Estimates for ideal, clean interfaces

ML-predicted r2SCAN+rVV10 predicts that the tetragonal CuMnAs(001)/hexagonal Ru(10-11) interface has a work of separation of 4.35 J/m². ML-predicted r2SCAN+rVV10 predicts that the α-Ta(111)/tetragonal YB4(100) interface has a work of separation of 3.31 J/m². ML-predicted r2SCAN+rVV10 predicts that the pyrite-type PdAs2(110)/orthorhombic LaYO3(100) interface (remark: this method failed a lab check: work of separation) has a work of separation of 1.11 J/m². ML-predicted r2SCAN+rVV10 predicts that the β-Ta2N(0001)/hexagonal Ta3AlC2(0001) interface has a work of separation of 6.3 J/m². ML-predicted r2SCAN+rVV10 predicts that the CrB-type NiB(111)/cubic ScSe(100) interface has a work of separation of 1.84 J/m². ML-predicted r2SCAN+rVV10 gives P6/mmm ThNi2(10-10) on P63/mmc Zr(0001) a work of separation of 4.5 J/m². ML-predicted r2SCAN+rVV10 gives Pmmn Ag3Sn(001) on I4/mmm Pt2Si(101) a work of separation of 2.06 J/m². ML-predicted r2SCAN+rVV10 predicts that the cubic BaMoO3(100)/hexagonal Ru2B3(10-12) interface has a work of separation of 2.53 J/m². ML-predicted r2SCAN+rVV10 gives the trigonal Ag2F(01-11)/cubic TiCoSb(110) interface (remark: this method failed a lab check: work of separation) a work of separation of 1.87 J/m². ML-predicted r2SCAN+rVV10 predicts that the orthorhombic K2Se3(010)/tetragonal SmSF(001) interface has a work of separation of 0.5 J/m². ML-predicted r2SCAN+rVV10 predicts that the cubic AuZn(100)/tetragonal GeO2(100) interface (remark: this method failed a lab check: work of separation) has a work of separation of 1.65 J/m². ML-predicted r2SCAN+rVV10 predicts that the NaCl-type InTe(100)/cubic Nb3Al2C(100) interface has a work of separation of 1.95 J/m². ML-predicted r2SCAN+rVV10 predicts that Pm-3m HoHg(100) on P-1 HfZrO4(001) [baddeleyite (001)] (remark: this method failed a lab check: work of separation) has a work of separation of 2.92 J/m². ML-predicted r2SCAN+rVV10 gives the tetragonal Pt2Si(100)/cubic SrS(100) interface (remark: this method failed a lab check: work of separation) a work of separation of 0.97 J/m². ML-predicted r2SCAN+rVV10 gives the body-centered cubic Li(110)/hexagonal MoC(11-20) interface a work of separation of 2.48 J/m². ML-predicted r2SCAN+rVV10 gives P63/mmc CaIn2P2(0001) on I222 Ag2BaSnS4(010) a work of separation of 1.21 J/m². ML-predicted r2SCAN+rVV10 predicts that the body-centered cubic Mo(110)/cubic CdSe(100) interface (remark: this method failed a lab check: work of separation) has a work of separation of 2.42 J/m². ML-predicted r2SCAN+rVV10 predicts that the body-centered cubic Nb(110)/orthorhombic BiTaO4(010) interface (remark: this method failed a lab check: work of separation) has a work of separation of 1.79 J/m². ML-predicted r2SCAN+rVV10 gives a Ti(0001)/ZrO2(110) (polar orthorhombic hafnia type) stack (remark: this method failed a lab check: a work of adhesion's change between two substrates) a work of separation of 2.65 J/m². ML-predicted r2SCAN+rVV10 gives Fdd2 PtF4(010) on P63mc GaN(10-10) a work of separation of 1.43 J/m². ML-predicted r2SCAN+rVV10 gives I4/mmm NbPd3(101) on C2/c Pd5B2(100) a work of separation of 4.47 J/m². ML-predicted r2SCAN+rVV10 predicts that the monoclinic Ni5Ge3(100)/cubic Mg2Ge(110) interface (remark: this method failed a lab check: work of separation) has a work of separation of 2.31 J/m². ML-predicted r2SCAN+rVV10 predicts that Fm-3m ScAs(100) on P63/mmc MoSe2(0001) (remark: this method failed a lab check: work of separation) has a work of separation of 0.36 J/m². ML-predicted r2SCAN+rVV10 predicts that the cubic NbRuSb(100)/cubic RuSe2(100) interface has a work of separation of 2.27 J/m². ML-predicted r2SCAN+rVV10 gives a Pd(001)/Mo-terminated A15-type Mo3Si(001) stack (remark: this method has passed no lab check, and failed one on pairs that react) a work of separation of 4.42 J/m². ML-predicted r2SCAN+rVV10 predicts that the β-Ta2N(10-10)/B2 TlCl(110) interface (remark: this method failed a lab check: work of separation) has a work of separation of 1.45 J/m². ML-predicted r2SCAN+rVV10 predicts that the antifluorite Na2O(111)/monoclinic BiVO4(110) interface has a work of separation of 1.03 J/m². ML-predicted r2SCAN+rVV10 predicts that the NaCl-type LaBi(100)/cubic BaNbO3(100) interface has a work of separation of 1.02 J/m². ML-predicted r2SCAN+rVV10 gives Pm-3m NbO(100) on Pm-3m CsPbBr3(100) (remark: this method failed a lab check: work of separation) a work of separation of 1.06 J/m². ML-predicted r2SCAN+rVV10 predicts that the tetragonal Ti5Se4(110)/tetragonal LiOH(001) interface (remark: this method failed a lab check: work of separation) has a work of separation of 0.52 J/m². ML-predicted r2SCAN+rVV10 gives the 413 MAX phase AlTi4N3(0001)/cubic ZrB12(111) interface a work of separation of 8.32 J/m². ML-predicted r2SCAN+rVV10 gives the fluorite-type DyH2(111)/cubic YMg(110) interface a work of separation of 1.47 J/m².